Predictions of a model fitted to DFT for materials that may not exist (not calculations)

ML-DFT-r2SCAN predicts that hexagonal YP2I2N2F5 in P63/mmc has a bandgap (r2SCAN, SOC not included) of 3.4 eV.
ML-DFT-r2SCAN gives tetragonal ordered SrMg4Te2.5Se2.5 in P-4m2 a hole effective mass mh* in the (001) plane of 0.6 m_0.
ML-r2SCAN shifted to the HSE06 gap predicts that monoclinic CdNpSe2 in P21/c has an optical anisotropy Δn (589 nm) of 0.5.
ML-r2SCAN+rVV10 predicts that RbTbCdTe3 in Cmcm has a volumetric mass density of 5.8 g/cm3.
ML-r2SCAN+rVV10 shifted to the HSE06 gap predicts that tetragonal Rb2TeBr4 in I4/mmm has a photon energy at which the direct absorption coefficient reaches 10 μm⁻¹ of 3.5 eV.
ML-DFT-r2SCAN gives ScSb in I41/a an electronic DOS at the Fermi energy of 0.17 per eV per atom.
ML-DFT-r2SCAN gives monoclinic Li2Gd3NbBi4O15 in P21/c a μ_0M_s of 0.01 T.
ML-r2SCAN shifted to the HSE06 gap + spin-orbit coupling predicts that rhombohedral TlAgPb2Br6 in R3 has a nc(589 nm) of 2.4.